Compound; Symmetry; Functional; Electron mass (along c) [m_e]
Na₂Se₂Zn; #72; ML-r2SCAN+rVV10; 0.221
Ba3FeRhS6; P4/nmm; ML-r2SCAN+U; 4.8
CoO₆Sr₂Te; #2; ML-r2SCAN+U; 0.40
BeH₄KNa; #173; ML-DFT-r2SCAN; 1.03
C₄H₇Cl₃O₅Te; #9; ML-r2SCAN+rVV10; 3.9
AlGaK₂S₄; #82; ML-DFT-r2SCAN; 0.38
Br₅ClReTl₂; #107; ML-r2SCAN+rVV10; 1.61
InMo₃O₈V; #160; ML-DFT-r2SCAN; 19.8
O₉Te₃Y₂; #62; ML-DFT-r2SCAN; 1.87
Tl2Ca3O6; Pbam; ML-DFT-r2SCAN; 0.33
FHHg; #5; ML-r2SCAN+rVV10; 0.71
As₃MnO₁₂Ti₂; #167; ML-r2SCAN+U; 8.6
F₁₂MoSe₂; #160; ML-r2SCAN+U+rVV10; 20.2
AsRhSe; #29; ML-DFT-r2SCAN; 0.58
GdInS3; Pnma; ML-DFT-r2SCAN; 1.11
GeKLuO₃; #63; ML-r2SCAN+U; 0.99
ClFMg; #166; ML-r2SCAN+rVV10; 0.48
Ca₂CdSe₇Zn₄; #62; ML-r2SCAN+rVV10; 0.251
GaAl7Te16O44; P1; ML-DFT-r2SCAN; 3.1
O₂₀S₅Sn₂Te₃; #59; ML-r2SCAN+rVV10; 2.73
C₂CoNaO₆; #26; ML-DFT-r2SCAN; 14.7
KRb3Pt2Br6Cl2; Amm2; ML-r2SCAN+rVV10; 0.71
HgBeSe2; I-42d; ML-DFT-r2SCAN; 0.175
PbSc₂Se₆; #64; ML-r2SCAN+rVV10; 1.19
BiIO; #129; ML-r2SCAN+rVV10; 2.53
KLi2Sb; Pmmn; ML-r2SCAN+rVV10; 0.281
Sr2InGaO5; Cmc21; ML-DFT-r2SCAN; 0.35
As₃Be₄Ca₂Sb; #49; ML-r2SCAN+rVV10; 1.16
BeCaClP; #129; ML-DFT-r2SCAN; 2.17
Br₃FSi; #62; ML-DFT-r2SCAN; 0.67
AgC₂InO₆; #148; ML-DFT-r2SCAN; 1.23
La₂N₆P₂Ti; #166; ML-DFT-r2SCAN; 1.43